Machine-learning estimates, not calculations

{"compound": "Si (elemental silicon)", "system": "K_{i}-Si_{i} pair", "method": "ML-HSE06", "pair binding energy (energy cost of separating the pair) for neutral pair from neutral constituents [eV]": 1.1}
{"compound": "2H-tungsten(IV) selenide", "space_group": "No. 194", "system": "Ge_{W}-O_{Se} pair", "method": "ML-estimated HSE06", "pair binding energy (energy cost of separating the pair) for neutral pair from neutral constituents [eV]": 0.02}
{"compound": "C (carbon)", "space_group": "No. 227", "system": "Zn_{C}-Li_{i} pair", "method": "ML-estimated HSE06", "remark": "shallow levels aren't counted", "trap level E_t − E_v (+1/0) [eV]": 0.85}
{"compound": "4H-carborundum", "system": "B_{Si}-N_{i} pair", "method": "ML-HSE06", "remark": "shallow levels aren't counted", "trap level E_t − E_v (+1/0) [eV]": 0.85}
{"compound": "TiN", "space_group": "Fm-3m", "system": "Ru migration by the vacancy mechanism, rock-salt, on N's site, paired with a vacancy of N", "method": "ML-r²SCAN", "migration barrier [eV]": 4.37}
{"compound": "YOF", "space_group": "R-3m", "system": "Pd migration by the interstitial mechanism, rhombohedral, charge +2", "method": "surrogate r²SCAN", "migration barrier [eV]": 2.01}
{"compound": "rutile tin(IV) oxide", "space_group": "No. 136", "system": "Sb hopping between interstitial positions, q = +1", "method": "ML-estimated r²SCAN", "migration barrier [eV]": 0.92}
{"compound": "zinc-blende ZnSe", "space_group": "F-43m", "system": "C on Se's site next to Nb on Zn's site", "method": "ML-estimated HSE06", "remark": "shallow levels aren't counted", "trap depth E_c − E_t (+1/0) [eV]": 2.24}